Approximate values from a learned model.

| Compound | Symmetry | Theory | Remark | Result |
|---|---|---|---|---|
| AlZn/HfO₂ | - | ML-r²SCAN | a learned potential made the glass; this method failed a lab check | effective work function 3.49 eV |
| CoPtBe₂ | Fm3̄m, No. 225 | ML-r²SCAN | - | shear modulus 122 GPa |